Q: What does ML-r²SCAN give for Cu3GeO4 (P-43m) (remark: without LO-TO splitting)?
A: The top optical phonon is 717 cm-1.

Task: estimate the ML-r2SCAN+U result for CsCo(CO3)2 (R-3) (remark: without LO-TO splitting).
Answer: top optical phonon 1488 cm-1

Q: What does ML-r2SCAN+U give for GaCo2Bi4BO12 (P-1) (remark: without LO-TO splitting)?
A: The top optical phonon is 1022 cm-1.

Task: estimate the ML-r2SCAN+rVV10 result for NaScTe2 (R-3m) (remark: without LO-TO splitting).
Answer: top optical phonon 243 cm-1

Q: What does ML-PBE0 give for strontium titanate (R-3) (remark: without LO-TO splitting)?
A: The top optical phonon is 698 cm-1.

Q: What does ML-r2SCAN+U give for La17W3O34 (P1) (remark: without LO-TO splitting)?
A: The top optical phonon is 744 cm-1.

Q: What does ML-r²SCAN give for CaAg2V4O12 (P2/m) (remark: without LO-TO splitting)?
A: The top optical phonon is 976 cm-1.

Task: estimate the ML-r²SCAN result for SrFe2OS2 (Pmmn) (remark: without LO-TO splitting).
Answer: top optical phonon 631 cm-1

Q: What does ML-r²SCAN give for Na2BiInTe4 (I-42m) (remark: without LO-TO splitting)?
A: The top optical phonon is 174 cm-1.

Q: What does ML-r²SCAN give for Sr3Al3Sn3HO14 (I4/mcm) (remark: without LO-TO splitting)?
A: The top optical phonon is 2053 cm-1.

Task: estimate the ML-r2SCAN+U result for Ta2V4O9 (P-3c1) (remark: without LO-TO splitting).
Answer: top optical phonon 714 cm-1

Task: estimate the ML-r2SCAN+U result for Nd3Mn6Sn3O16 (Cm) (remark: without LO-TO splitting).
Answer: top optical phonon 631 cm-1